Compound, Symmetry, System, Theory, Remark, Result
amorphous Zn-Si-Zr-O (cation ratio Zn:Si:Zr = 56:35:9), -, -, ML-DFT-r2SCAN, a learned potential made the glass, static dielectric constant 9.9
LaZr2Pd9, P4/mmm, (112) surface, ML-DFT-r2SCAN, -, work function 4.09 eV
SnZn2K2TeSe4, "I-42d, tetragonal", -, ML-r2SCAN+rVV10, -, hole mass 0.84 m_e
GaLiTe2, "I-42d, tetragonal", "substitutional Zr impurity at the Te site (Zr_Te), growth conditions giving the lowest defect formation energy", ML-r2SCAN+rVV10 with HSE06 band edges, further charges may be stable, formation energy with Fermi level in mid gap 3.86 eV
V2SrSe5, "Pmmn, orthorhombic", (011) face, ML-DFT-r2SCAN, -, ionization potential 5.25 eV
Mo5Si, "Cmmm, orthorhombic", -, ML-DFT-r2SCAN, -, plasma frequency 4.82 eV
La6Fe2C, P21/c, -, ML-DFT-HSE06, -, predicted band gap 0.00 eV
FeMoSi, "Pnma, orthorhombic", (010) face, ML-DFT-r2SCAN, -, work function 4.53 eV